We used a machine-learned model to estimate what the named method would give for every value below; these are not calculations or measurements. Some random noise has been added.

We consider an interstitial S atom at the interface of ScPd3 (relaxed from COD 1523568) on Si(111) (remark: an idealized interface), for which the surrogate r2SCAN dopant segregation energy is about -2.14 eV.
Here the binding energy (positive if they attract) (between neutral defects) for interstitial Ag next to interstitial Pd in α-Al2O3 (R-3c) is given by surrogate HSE06 as 1.68 eV.
The surrogate r²SCAN+rVV10 data give the work of separation (relaxed separated slabs minus the joined interface, per unit area, with the impurity on its preferred side) for Cu(111) in contact with Pd2Si(10-11) across an interface containing an amount of N equivalent to 0.27 ML (remark: this method has passed no lab check, and failed one on pairs that react) as 2.36 J/m².
The surrogate HSE06 prediction for the binding energy of the complex for neutral defects (> 0 is attractive) of Be on Al's site next to interstitial Cl in rhombohedral LaAlO3 (R-3c) is 2.4 eV.
With surrogate r²SCAN+rVV10, the relaxed adhesion energy (work per area to split the interface, minimized over which surface keeps the impurity) for Ni(001) bonded to baddeleyite-structured HfO2(001) with P at a dose of 1.1e15 cm^-2 in between (remark: this method failed a lab check: a work of adhesion's change between two substrates) is 1.02 J/m².
For diamond cubic Si (Fd3̄m) containing Zr at an interstitial site attached to a vacancy whose nearest neighbours include four Bi, the interstitial detachment energy (cost of moving the added interstitial far from the cluster, all species neutral) expected from surrogate HSE06 is 0.7 eV.
Within the surrogate r2SCAN approximation, the relaxed separation work (lower of the values for leaving the impurity on the film or on the substrate) for Sb(0001) deposited over C at an areal density of 7.0 nm^-2 on LaPO4(010) (remark: not checked against measurements) takes the value 0.0 J/m².
The surrogate HSE06 prediction for the sequential binding energy (energy with which the preformed neutral cluster holds one further neutral interstitial) of Ta at an interstitial site held at a complex of one vacancy and one S on adjoining lattice sites in diamond cubic Si (Fd-3m) is 3.1 eV.
Turning to the Al3Sc(111)/ZrC(001) stack with 12.1 atoms/nm² of N between the layers (remark: not checked against measurements), the surrogate r2SCAN relaxed work of adhesion amounts to 0.6 J/m².
The short answer is that the surrogate r²SCAN+rVV10 work of separation (relaxed, with the impurity staying on whichever surface gives the lower energy) for In(101) on C54-structured TiSi2(010) with a sheet density of 6.2e14 Cl atoms per cm² where the two meet (remark: this method has passed no lab check, and failed one on pairs that react) is 0.8 J/m².
The short answer is that the surrogate r²SCAN+rVV10 relaxed separation work for the Na(110)/N-terminated ε-TaN-structured TaN(11-21) stack with S at a dose of 6.7e14 cm^-2 between the layers (remark: this method has passed no lab check, and failed one on pairs that react) is 0.2 J/m².
